Si0.0625Ge0.9375/Hg0.125Mg0.875S on GaAs(001)
functional: ML-HSE06 + SOC
remark: this method failed a lab check
conduction band discontinuity ΔEc (positive if higher in the second layer): 0.00 eV

junction between GaSb and InxAl1−xAs (x = 0.5) (substrate: GaSb(001))
functional: ML-HSE06 + SOC
remark: this method failed a lab check
conduction band discontinuity ΔEc (positive if higher in the second layer): -0.31 eV

junction between CdxMg1−xS (x = 0.125) and In0.75Ga0.25As0.3125P0.6875 (substrate: AlAs0.4375P0.5625(001))
functional: ML-HSE06 + SOC
remark: this method failed a lab check
conduction band discontinuity ΔEc (positive if higher in the second layer): -0.54 eV

junction between AlAs1−xPx (x = 0.0625) and AlxGa1−xAs (x = 0.875) (substrate: InP(001))
functional: ML-HSE06 + SOC
remark: this method failed a lab check
conduction band discontinuity ΔEc (positive if higher in the second layer): 0.08 eV

junction between ZnxMg1−xS (x = 0.875) and ZnxMg1−xS (x = 0.75) (substrate: Zn0.5625Mg0.4375S(001))
functional: ML-HSE06 + SOC
remark: this method failed a lab check
conduction band discontinuity ΔEc (positive if higher in the second layer): 0.02 eV

junction between InP and AlAs1−xSbx (x = 0.6875) (substrate: InAs(001))
functional: ML-HSE06 + SOC
remark: this method failed a lab check
conduction band discontinuity ΔEc (positive if higher in the second layer): 0.74 eV

junction between Si and Ge1−xSnx (x = 0.03125) (substrate: Si0.25Ge0.75(001))
functional: ML-HSE06 + SOC
remark: this method failed a lab check
conduction band discontinuity ΔEc (positive if higher in the second layer): 0.70 eV

junction between In0.5Ga0.5As0.9375Sb0.0625 and In0.25Al0.75As0.1875Sb0.8125 (substrate: InAs(001))
functional: ML-HSE06 + SOC
remark: this method failed a lab check
conduction band discontinuity ΔEc (positive if higher in the second layer): 1.30 eV